Calculated results with some random noise added

crystal	symmetry	case	theory	remark	result
diamond cubic silicon	-	B_Si-Se_Si associate	approximate hybrid DFT (HSE06)	-	binding energy (positive if bound) for B_Si′ + Se_Si^•• -> (B_Si-Se_Si)^• 0.92 eV
α-quartz silica	-	Mg_Si-P_Si associate	approximate hybrid DFT (HSE06)	the host may rearrange around Mg_Si–P_Si(+2); the host may rearrange around Mg_Si(+1); a lower state of Mg_Si(+1) may be missing	binding energy (positive if bound) for EF at the VBM 0.53 eV
zinc-blende GaP	F-43m	Cd on Ga's site next to S on P's site	approximate hybrid DFT (HSE06)	-	binding energy (positive if bound) for Cd_Ga′ + S_P^• -> (Cd_Ga-S_P)^× 0.64 eV
monoclinic hafnium oxide	-	Ta_Hf-N_i associate	approximate hybrid DFT (HSE06)	Ta_Hf–N_i can rearrange into a lower defect; N_i can rearrange into a lower defect	binding energy (positive if bound) for EF at midgap 0.63 eV
wurtzite gallium nitride	-	Li_Ga-P_N associate	approximate hybrid DFT (HSE06)	Li_Ga–P_N can rearrange into a lower defect	binding energy (positive if bound) for EF at midgap 0.38 eV
monoclinic zirconia	-	Si_Zr-F_i associate	approximate hybrid DFT (HSE06)	some electrons of Si_Zr–F_i(-3) may be the host's own; Si_Zr–F_i can rearrange into a lower defect; some electrons of Si_Zr(-2) may be the host's own; F_i can rearrange into a lower defect	binding energy (positive if bound) for EF at the CBM 0.03 eV
4H-silicon carbide	-	C_Si-N_i associate	approximate hybrid DFT (HSE06)	C_Si–N_i(0) can rearrange into a lower defect; C_Si–N_i can rearrange into a lower defect; N_i can rearrange into a lower defect	binding energy (positive if bound) for neutral pair from neutral constituents 2.04 eV
β-Si3N4	P63/m	C on Si's site next to interstitial H	approximate hybrid DFT (HSE06)	-	binding energy (positive if bound) for EF at midgap 0.9 eV
ordered Hf0.5Zr0.5O2	Pc, #7	Ga_Hf-V_O associate, ordered alloy	approximate hybrid DFT (HSE06)	-	binding energy (positive if bound) for Ga_Hf′ + V_O′′ -> (Ga_Hf-V_O)′′′ 1.29 eV
α-alumina	R-3c, #167	C_Al-Zn_Al associate	approximate hybrid DFT (HSE06)	-	binding energy (positive if bound) for C_Al^× + Zn_Al′ -> (C_Al-Zn_Al)′ -0.11 eV
beta-gallium oxide	C2/m, #12	Sn_Ga-Sn_Ga associate	approximate hybrid DFT (HSE06)	-	binding energy (positive if bound) for neutral pair from neutral constituents -0.28 eV
IGZO (InGaZnO4)	P2/m, #10	W_In-V_Ga associate, ordered alloy	approximate hybrid DFT (HSE06)	W_In–v_Ga(0) can rearrange into a lower defect; W_In–v_Ga can rearrange into a lower defect; the host may rearrange around v_Ga(0); v_Ga can rearrange into a lower defect	binding energy (positive if bound) for neutral pair from neutral constituents 6.03 eV